Estimated by a model fitted to DFT

Crystal  Method  Work of separation W<sub>sep</sub> [J/m2]
Cmm2 V2MoO8(010) on I41/a BaWO4(112)  ML-r2SCAN+rVV10  0.88
orthorhombic NiSi (011) on top of tetragonal Ti<sub>4</sub>O<sub>5</sub> (101)  ML-r2SCAN+rVV10  3.23
L12-ordered CuAu<sub>3</sub> (100) on top of hexagonal Ti (10-10)  ML-r2SCAN+rVV10  4.09
face-centered cubic Pt (100) on top of tetragonal Pd<sub>4</sub>S (110)  ML-r2SCAN+rVV10  3.93
cubic BaSnO<sub>3</sub> (100) on top of trigonal La<sub>2</sub>O<sub>2</sub>Se (01-11)  ML-r2SCAN+rVV10  1.54
cubic Fe (110) on top of orthorhombic ZrGe<sub>2</sub> (021)  ML-r2SCAN+rVV10  2.91
Pnma Ir2Si(010) on Pm-3m Cu3Au(110)  ML-r2SCAN+rVV10  3.56
Im-3m Li(110) on Pm-3m ScRh3(100)  ML-r2SCAN+rVV10  3.18